Estimates, from a fitted model

# ML-estimated lattice thermal conductivity [W/(m K)]; ML-estimated heat of formation [eV/atom]; ML-estimated bulk modulus [gigapascals]
Fe4Sb12Y | 1.36 -0.21 92
Ba3InSb3 | 0.74 -1.02 30.1
Li3PrP2 | 2.94 -1.13 56
Ca0.89Ho3.11Bi3 | 2.42 -0.98 57
SmBi0.2As0.8Se3 | 0.62 -1.13 48.2
La9Mg5Ru4 | 1.78 -0.26 49.3
As2CsGe2 | 1.64 -0.32 25.6
Pb0.56Sn0.44S | 0.68 -0.53 39.5
YbSiTe3 | 1.16 -0.82 30.6
GaGeNi3 | 3.67 -0.38 161
As2Ca2Ni | 3.49 -0.96 57
Ca0.95Sr0.05Co1.84As2 | 5.0 -0.64 65
AlFe2Nb | 22.0 -0.35 201
BK3Sb2 | 0.67 -0.35 14.7
AgTe2Zr | 1.10 -0.72 51
AgP1.6As0.4 | 0.88 -0.06 64